Task: estimate the ML-DFT (r2SCAN) result for the (102) surface of Mn4GaZn3 (Pmmm).
Answer: work function 4.29 eV

Q: What does ML-DFT (r2SCAN) give for the (10-1) surface of In2O3 (P21/c) (from the bulk band edges)?
A: The ionization energy is 6.75 eV.

Task: estimate the ML-DFT (r2SCAN) result for triclinic NaW₂SbO₈ (P1̄, triclinic).
Answer: bulk modulus 44.9 GPa

Task: estimate the ML-r2SCAN with HSE06 band edges result for YRh5 on InAs(110) (remark: this method failed a lab check).
Answer: electron barrier -0.46 eV